# Surrogate-model predictions for materials that may not exist (not calculations)

NdKS₄ (P1), for T = 300 K by ML-r²SCAN+rVV10 => phonon thermal diffusivity 1.4 mm²/s